Task: estimate the ML-r2SCAN with HSE06 band edges result for substitutional H on the O site in TbBi₂O₄Br (space group P4/mmm) (defect formation energy minimized over growth conditions) (remark: further charges may be stable).
Answer: formation energy with Fermi level in mid gap 0.12 eV

Q: What does an ML model of a dielectric-dependent hybrid + spin-orbit coupling give for a potassium tantalate/YScₓIn₁₋ₓO₃ (x = 0.25) heterostructure, pseudomorphic on SrTiO₃(001) (remark: this method failed a lab check)?
A: The hole barrier from the first layer into the second is -0.24 eV.